Calculated results with some random noise added

We ran approximate HSE06 on the Ca_Al-F_O complex in alpha-Al2O3 and found that its association energy for Ca_Al(-1) + F_O(-1) → Ca_Al–F_O(-2) is 0.55 eV.
We ran approximate HSE06 on Mg occupying one Si site in the first coordination shell of Ge at a site normally held by Si in 4H-SiC and found that its equilibrium binding energy at the conduction band's bottom is -0.12 eV.
When the nearest-neighbour pair of a single Cd atom replacing Ga and substitutional O on the N site in α-GaN is calculated with approximate HSE06, the fixed-charge binding energy (q = 0) is 0.91 eV.
When the Zr_Hf-V_Hf pair in polar orthorhombic HfO2 is calculated with approximate HSE06 (remark: Zr_Hf–v_Hf(-4) may not be converged; Zr_Hf–v_Hf can rearrange into a lower defect; v_Hf(-4) may not be converged; v_Hf can rearrange into a lower defect), the binding energy evaluated at the conduction band's bottom is -0.03 eV.